Output of a DFT surrogate for known or invented materials (not simulated directly).

When the CaPSe3 bilayer is calculated with ML-r2SCAN+rVV10 (remark: this method failed a lab check), the energy per unit area required to separate the layers is 0.215 J/m².